Predictions of a model fitted to DFT for known or invented materials.

When Ti$_{4}$V$_{2}$Ga$_{3}$Co$_{6}$P$_{6}$ (space group #189) is calculated with ML-r2SCAN, the absorptive part of the interband relative permittivity at 1.25 eV is 32.1.
When Cs2NiC2S6 (space group P21/c) is calculated with ML-r²SCAN+rVV10, the phonon free energy F$_{ph}$(1000 K) is -355 meV atom⁻¹.
When CaZnSe$_{2}$ (space group #62) is calculated with ML-r²SCAN+rVV10, the phonon free energy F$_{ph}$(298 K) is -38 meV atom⁻¹.
When CaYLiTe$_{2}$S (space group #63) is calculated with ML-HSE06, the estimated direct gap E$_{g}$,dir with spin-orbit coupling included is 1.90 eV.